formula; space group; case; functional; remark; result
Ru; P63/mmc; dilute In solute; ML-r2SCAN meta-GGA; -; dissolution energy from the elemental solute 1.22 eV
Pd host with Ge solute at T = 700 K; -; -; ML-r2SCAN meta-GGA; -; ΔG_seg at grain boundaries -0.59 eV
InNbO4; P2/c; W on Nb's site; ML-r2SCAN with HSE06 band edges; further charges may be stable; (0/1+) charge transition level above the VBM 3.90 eV
Co4PtZr; F-43m, No. 216; -; ML-r2SCAN meta-GGA; -; predicted energy band gap 0.00 eV
cubic HfW2(110)/anti-K2NiF4-type Ca4P2O(001) stack; -; -; ML-r2SCAN+rVV10 with HSE06 band edges; this method failed a lab check; n-type SBH 0.20 eV
GaSb(001) contacted by VCoSi; -; -; ML-r2SCAN with HSE06 band edges; this method failed a lab check; n-type SBH 0.46 eV
interface of In0.3125Al0.5625Ga0.125P with In0.125Al0.875As0.125P0.875 (substrate: GaAs(001)); -; -; ML-HSE06 + spin-orbit coupling; this method failed a lab check; valence band discontinuity ΔE_v (positive if higher in the first layer) 0.05 eV
rhombohedral Bi2Te3(0001)/orthorhombic SrSnO3(010) interface; -; -; ML-r2SCAN+rVV10 with HSE06 band edges; -; valence band discontinuity ΔE_v (positive if higher in the film) 1.33 eV